Machine-learning estimates for possibly hypothetical materials (not calculations)

When MnPtF6 (R-3) is calculated with ML-r2SCAN+U shifted to the HSE06 gap, the refractive index at 589 nm (across c) is 1.90.
We ran ML-r2SCAN shifted to the HSE06 gap + SOC on BiAs3S6 (R3m) and found that its refractive index at 589 nm (across c) is 5.38.
We ran ML-r2SCAN shifted to the HSE06 gap on KAgCeF6 (P312) and found that its refractive index at 589 nm (across c) is 1.64.
When Sr2TaSO6 (I4/m) is calculated with ML-r2SCAN+U shifted to the HSE06 gap, the refractive index at 589 nm (across c) is 2.18.